Rough figures, taken from calculations and perturbed at random.

As for Ga on As's site next to interstitial H in zinc-blende GaAs (F-43m), the transition level ε(0/-1) measured down from the CBM with approximate HSE06 comes out at about 1.04 eV.
Based on approximate HSE06, the E$_{b}$ (F$_{\mathrm{O}}^{-1}$ + P$_{\mathrm{Si}}^{-1}$ → (F$_{\mathrm{O}}$-P$_{\mathrm{Si}}$)$^{-2}$, energy cost of separating the pair) for F on O's site next to P on Si's site in Si2N2O (Cmc21) is estimated at 0.94 eV.
For the InSb/Hg$_{0.125}$Cd$_{0.25}$Mg$_{0.625}$Te interface, coherently strained to (110)-oriented InSb, we find the approximate HSE06 + spin-orbit coupling valence band offset (InSb relative to Hg$_{0.125}$Cd$_{0.25}$Mg$_{0.625}$Te) to be 1.0 eV.
We consider Al substituting for Si in plane 4 (site 4, 4 Si neighbors) at the a-Ti$_{0.50}$Si$_{0.50}$/Si interface, sample 9, for which the approximate r²SCAN (Ansatz, unrelaxed, k points: 4) E$_{seg}$ relative to the bulk is -0.85 eV.
This section concerns helium hopping between interstitial positions in titanium (P6$_{3}$/mmc, hexagonal, hcp), whose three-dimensional migration energy in approximate r²SCAN is 0.72 eV.
As for the In$_{0.4375}$Al$_{0.5625}$As$_{0.4375}$Sb$_{0.5625}$/In$_{0.6875}$Ga$_{0.3125}$As$_{0.625}$Sb$_{0.375}$ interface, coherently strained to (001)-oriented GaSb, the valence band offset (In$_{0.4375}$Al$_{0.5625}$As$_{0.4375}$Sb$_{0.5625}$ relative to In$_{0.6875}$Ga$_{0.3125}$As$_{0.625}$Sb$_{0.375}$) with approximate HSE06 + spin-orbit coupling comes out at -0.1 eV.
For a system consisting of Ga$_{\mathrm{Al}}$-Li$_{\mathrm{Al}}$ in wurtzite aluminum nitride, the approximate r²SCAN E$_{rel}$ (lowest found at r = 4.37 Å, q = -2, zero at the nearest pair) is -0.04 eV.
The GB segregation energy at the energetically preferred site obtained with approximate r²SCAN for the Ir host with P solute at T = 800 K is -2.4 eV.
The approximate r²SCAN functional places the highest transition-state energy among solute hops for Va$_{\mathrm{Au}}$-mediated Ti$_{\mathrm{Au}}$ diffusion in gold (Fm-3m, cubic, fcc) at about 0.85 eV.
For the transition level ε(+2/+1) measured down from the CBM for Ga$_{\mathrm{Hf}}$-Si$_{\mathrm{Hf}}$ in HZO (Pc, monoclinic, long-range-ordered alloy) (remark: the host may rearrange around Ga_Hf–Si_Hf(+1); the host may rearrange around Ga_Hf–Si_Hf(+2)), the approximate HSE06 value is about 5.10 eV.
Question: For the interface between NiAl (110) and wurtzite-structured GaN (10−10), what is the Schottky barrier Φ$_{n}$ in approximate r²SCAN+rVV10 with HSE06 band edges? Answer: 0.81 eV.
The solute-vacancy binding energy (positive = attractive) for Va$_{\mathrm{Ni}}$-mediated Ti$_{\mathrm{Ni}}$ diffusion in nickel (Fm-3m, cubic, fcc), according to approximate r²SCAN, is 0.1 eV.
The predicted E$_{b}$ (neutral pair from neutral constituents, energy cost of separating the pair) for Al$_{\mathrm{Si}}$-Al$_{\mathrm{Si}}$ in 3C-silicon carbide (remark: Al_Si(0) may not be converged), using approximate HSE06, is 0.0 eV.
With exchange and correlation described by approximate HSE06 + spin-orbit coupling, the valence band offset (Si$_{0.59375}$Ge$_{0.40625}$ relative to Ge) for the Si$_{1-x}$Ge$_{x}$ (x = 0.40625)/Ge interface, coherently strained to (001)-oriented Ge is about -0.4 eV.
With exchange and correlation described by approximate HSE06, the transition level ε(0/-2) measured down from the CBM for interstitial H next to interstitial H in 4H-SiC (P63mc) is about 0.59 eV.
Approximate HSE06 + spin-orbit coupling | Al0.3125Ga0.6875As/ZnSe0.9375Te0.0625 on Ge(110) | valence band offset (Al$_{0.3125}$Ga$_{0.6875}$As relative to ZnSe$_{0.9375}$Te$_{0.0625}$) | about 0.62 eV
If you need the valence band offset (In$_{0.0625}$Al$_{0.9375}$N relative to Al$_{0.4375}$Ga$_{0.5625}$N) for the In$_{x}$Al$_{1-x}$N (x = 0.0625)/Al$_{x}$Ga$_{1-x}$N (x = 0.4375) interface, coherently strained to (0001)-oriented AlN (remark: this method failed a lab check: barrier for holes), approximate HSE06 + spin-orbit coupling gives -0.2 eV.
Q: What is the approximate r²SCAN per-defect segregation energy for a Σ11(113) molybdenum grain boundary containing an interstitial carbon impurity at site 3? A: about -1.8 eV.
